Rough figures, taken from calculations and perturbed at random.

Approximate HSE06 puts the Em along [0 1 0] for Fe diffusing interstitially in monoclinic Ga₂O₃ (gallium oxide) (No. 12, β-phase, +2 charge state, unpaired electrons: 4) at about 0.35 eV.
For the CdS₀.₄₃₇₅Se₀.₅₆₂₅/Zn₀.₆₂₅Cd₀.₃₇₅S₀.₁₂₅Se₀.₈₇₅ heterojunction, pseudomorphic on InP(001), we find the approximate HSE06 + SOC electron barrier from CdS₀.₄₃₇₅Se₀.₅₆₂₅ into Zn₀.₆₂₅Cd₀.₃₇₅S₀.₁₂₅Se₀.₈₇₅ to be about 0.40 eV.
For Ta diffusing interstitially in orthorhombic HfO₂ (hafnium oxide) (No. 29, polar orthorhombic, +5 charge state), we find the approximate r2SCAN upper-bound estimate of the (0 1 0) in-plane migration energy barrier to be 3.35 eV.
The approximate HSE06 prediction for the donor ionization energy (+/0) of a Vac_Ga-Sc_Ga pair in wurtzite GaN (No. 186) (remark: Sc_Ga–v_Ga can rearrange into a lower defect) is about 2.87 eV.
The short answer is that the approximate r2SCAN+rVV10 work of separation per unit area for monoclinic Al₂O₃(100) with an YGe(111) overlayer (remark: this method failed a lab check: work of separation) is about 0.7 J/m2.
Question: For iron sitting on gallium or indium sites where the In₀.₂₅Ga₀.₇₅As layer meets the underlying GaAs(001) (1.56×10¹⁴ per cm²), what is the energy of segregation to the interface from within GaAs in approximate r2SCAN? Answer: -0.1 eV.
The approximate r2SCAN+rVV10 with HSE06 band edges number for the hole barrier from HfNCl into LaOI of a LaOI/HfNCl van der Waals heterostructure (remark: this method failed a lab check: barrier for holes) is about -0.73 eV.
Result for a Si_Hf-Al_Hf pair in orthorhombic HfO₂ (hafnium oxide) (No. 29) (remark: the host may rearrange around Al_Hf–Si_Hf(+2); the host may rearrange around Al_Hf(+1)), approximate HSE06 level, pair binding energy (energy cost of separating the pair) for Al_Hf• + Si_Hf• ⇌ (Al_Hf-Si_Hf)••: 0.9 eV.
Evaluating the electron barrier from CdI₂ into PdS₂ for a PdS₂/CdI₂ van der Waals heterostructure with approximate r2SCAN+rVV10 with HSE06 band edges gives about 0.01 eV.
System: P on S's site next to a vacancy of Mo in 2H-MoS2 (P63/mmc) (remark: P_S–v_Mo(-3) may not be converged; P_S–v_Mo can rearrange into a lower defect); functional: approximate HSE06; pair binding energy (energy cost of separating the pair) for P_S′ + Vac_Mo′′ ⇌ (P_S-Vac_Mo)′′′: 0.26 eV.
The transition level ε(5+/3+) measured from the VBM for a Hᵢ-C_O pair in ferroelectric orthorhombic HfO₂ (remark: C_O–H_i(+5) may not be converged), according to approximate r2SCAN, is 1.7 eV.
In the case of Si₀.₇₅Ge₀.₂₅ on (001) Si with S substitution for either Ge or Si at the interface (1.69×10¹⁴ per cm²) (remark: the alloy is an ordered stand-in), the ΔE_seg (bulk Si → interface) from approximate r2SCAN is -0.09 eV.
In the approximate HSE06 description of a Fᵢ-Sn_In pair in monoclinic InGaZnO₄ (indium gallium zinc oxide) (No. 10, an ordered alloy) (remark: Sn_In–F_i(0) is lower with its parts further apart; Sn_In–F_i can rearrange into a lower defect; F_i can rearrange into a lower defect), the pair binding energy (energy cost of separating the pair) for neutral defects is about 2.67 eV.
The segregation energy relative to the bulk for P_Si in the film at the a-Ti₀.₅₀Si₀.₅₀/Si interface (wide sample 6, site 24, coordination: 7 Ti, 2 Si), according to approximate HSE06 + SOC, is -1.4 eV.
The approximate r2SCAN value of the segregation energy per point defect for a Σ9(114) grain boundary in W with Si in hole 1 and C in hole 3 is -1.95 eV.
If approximate HSE06 is used for a Vac_Zn-Al_Zn pair in wurtzite ZnO, the resulting pair binding energy (energy cost of separating the pair) for EF at midgap is 1.2 eV.
The entry for a Zn_Ga-As_N pair in wurtzite GaN (remark: As_N–Zn_Ga can rearrange into a lower defect) records the approximate HSE06 pair binding energy (energy cost of separating the pair) for neutral defects as about 0.99 eV.
Approximate HSE06 puts the pair binding energy (energy cost of separating the pair) for neutral defects for P on Ge's site next to S on Ge's site in diamond-cubic Ge (Fd-3m) at 1.5 eV.
